Neural-network predictions for known or invented materials (not calculations).

Task: estimate the ML-HSE06 hybrid DFT result for orthorhombic BaSn2S4 (Pnma).
Answer: predicted band gap 2.1 eV

Q: What does ML-HSE06 hybrid DFT give for Bi2IrO7 (C2/m)?
A: The predicted band gap is 0.0 eV.

Q: What does ML-HSE06 hybrid DFT give for rhombohedral LiLa3CdCu2Ge2S11 (R3)?
A: The predicted band gap is 2.7 eV.

Q: What does ML-HSE06 hybrid DFT give for triclinic LiLuIn2I6 (P1)?
A: The predicted band gap is 3.2 eV.

Task: estimate the ML-HSE06 hybrid DFT result for trigonal Ca7ZnNb32O88 (P312).
Answer: predicted band gap 4.2 eV

Q: What does ML-G0W0 with spin-orbit coupling give for monoclinic RbAlTeS (Cc)?
A: The predicted band gap is 4.3 eV.

Task: estimate the ML-GW (G0W0 from HSE06) result for hexagonal Mg3BSb3 (P63/m).
Answer: predicted band gap 1.3 eV

Task: estimate the ML-HSE06 hybrid DFT result for Rb2GdThO3N (Pm).
Answer: predicted band gap 3.0 eV

Q: What does ML-GW (G0W0 from r²SCAN) give for hexagonal Rb13Ag2P5 (P63/mmc)?
A: The predicted band gap is 1.2 eV.

Q: What does ML-HSE06 hybrid DFT give for rhombohedral K2CaP2O6 (R-3m)?
A: The predicted band gap is 6.5 eV.

Q: What does ML-HSE06 hybrid DFT give for orthorhombic Ba5Mn5O14 (Ama2)?
A: The predicted band gap is 3.1 eV.

Task: estimate the ML-HSE06 hybrid DFT result for YbAl2Br4 (Pbam).
Answer: predicted band gap 1.8 eV

Q: What does ML-DD-RSH-CAM with spin-orbit coupling give for DyBi2O4I (P4/mmm) (remark: 4f levels left out)?
A: The predicted band gap is 2.3 eV.

Q: What does ML-HSE06 hybrid DFT give for orthorhombic C13H15CuSe3O5 (Cmc21)?
A: The predicted band gap is 2.6 eV.

Q: What does ML-HSE06 hybrid DFT give for tetragonal lithium metaborate (I-42d)?
A: The predicted band gap is 9.6 eV.

Q: What does ML-HSE06 hybrid DFT give for tetragonal LuO(NO3) (I4/m)?
A: The predicted band gap is 4.5 eV.